Estimates, from a fitted model

Table. ML-estimated thermal conductivity k [W/(m K)].
BiNiPbS3F is 0.76
Ag5RbTe3 is 0.193
Y0.05Al0.95N is 15.4
CeBaK6As4 is 0.76
orthorhombic InMn2BiSe5 [No. 36] is 0.86
OsVSb is 10.7
Ba0.2Sr0.8SnO3 is 3.20
LiAlS2 is 10.4
Ca2InClO4 is 3.41
NiBaAs2O7 is 2.20
Fe12Hf2Sb7 is 2.98
LiY0.1Lu0.9F4 is 4.04
MgNb4S8 [P63/mmc] is 2.59
SnCd2 is 37.8
BaFPbAsS3 is 0.66
CsErTe2 is 1.22